Approximate values: calculated results with some random noise added.

Evaluating the hole barrier from the first layer into the second for the junction between KTaO<sub>3</sub> and K<sub>0.5</sub>Na<sub>0.5</sub>Ta<sub>0.75</sub>Nb<sub>0.25</sub>O<sub>3</sub> on a (001) SrTiO<sub>3</sub> substrate with approximate dielectric-dependent hybrid with spin–orbit coupling gives -0.23 eV.
If you need the transition level above valence band (+2/0) for a carbon–hydrogen defect pair (C<sub>B</sub>–H<sub>i</sub>) in h-boron nitride, approximate r2SCAN gives 1.29 eV.
At the approximate HSE06 with spin–orbit coupling level, the electron barrier from the first layer into the second for the junction between Ge and Ge<sub>0.4375</sub>Si<sub>0.5625</sub> on a (001) Si substrate is -0.22 eV.
The predicted valence offset (film less substrate) for C2/c Y2SiO5(11-1) on Pnma Sr2Si(010), using approximate r2SCAN+rVV10 with HSE06 band edges, is about -5.4 eV.
Approximate HSE06 segregation energy (from the interior of Ge) for Cl in an interfacial interstitial site of the Ge-on-Si(111) heterostructure (1.95 × 10¹⁴ atoms per square centimeter) (remark: another sort of site lies lower): 0.08 eV.
The approximate HSE06 number for the transition level above valence band (0/-2) of a germanium–vacancy defect pair (Ge<sub>La</sub>–V<sub>La</sub>) in hexagonal lanthanum oxide (#164) (remark: the host may rearrange around Ge_La–v_La(0); Ge_La–v_La can rearrange into a lower defect) is about 1.6 eV.
The binding energy (positive if they attract) (between neutral defects) that approximate HSE06 assigns to F on O's site next to a vacancy of Sc in cubic Sc2O3 (Ia-3) is about 4.44 eV.
Approximate r2SCAN (VASP, on a learned potential's structure, mesh ang: 32) predicts the segregation energy per defect for a Σ27(115) grain boundary in Cu with S in hole 1 and S for its roomy atom, in a 2-fold cell to be -1.3 eV.
Estimated shift of the electron barrier for substitutional In on Si site 2 (3 Co and 4 Si neighbors) in layer 1 of the a-Co<sub>0.50</sub>Si<sub>0.50</sub>/Si interface (sample 1) (approximate HSE06 (VASP, unrelaxed)): 0.0 eV.
Within approximate r2SCAN, the segregation energy (from the interior of Si) for an interfacial Tl_Ge or Tl_Si defect in the Si<sub>0.75</sub>Ge<sub>0.25</sub>/Si(110) heterostructure (1.19 × 10¹⁴ atoms per square centimeter) (remark: the alloy is an ordered stand-in) comes to about -0.11 eV.
The approximate r2SCAN+rVV10 with HSE06 band edges functional places the electron barrier from the lower sheet into the upper for Mo0.75W0.25Se2 on SnS at about -1.00 eV.
[approximate r2SCAN] The transition level above valence band (+1/0) for Sc on Al's site next to Y on Al's site in wurtzite AlN (P63mc) is -0.5 eV.
For the zirconium–vacancy pair moving on the silver sublattice in fcc silver, the approximate r2SCAN top of the highest hop in which the guest moves is about 0.4 eV.
The table lists the approximate r2SCAN energy relative to the main interface site (in place of Ge, in the interior of Si0.75Ge0.25) for Mg_Ge or Mg_Si at the interface between Si and the Si<sub>0.75</sub>Ge<sub>0.25</sub>(001) substrate (1.66 × 10¹⁴ atoms per square centimeter) (remark: the alloy is an ordered stand-in) as about 0.07 eV.
With approximate r2SCAN, the unrelaxed work of separation for the SiO<sub>2</sub>/Ni<sub>3</sub>Ru interface (remark: a learned potential made the glass) is 0.95 J/m².
